# Output of a DFT surrogate for real and hypothetical materials

monolayer MoTe2 on Sn(100) was studied in ML-r2SCAN+rVV10 with HSE06 band edges (remark: this method failed a lab check), where its electron Schottky barrier equals 0.56 eV.

Within ML-r2SCAN+rVV10 with HSE06 band edges, Pm-3m NdHg(100) on R-3 CaPdF6(11-20), fit 2 (remark: this method failed a lab check; 4f levels left out) is found to have an electron Schottky barrier of 0.73 eV.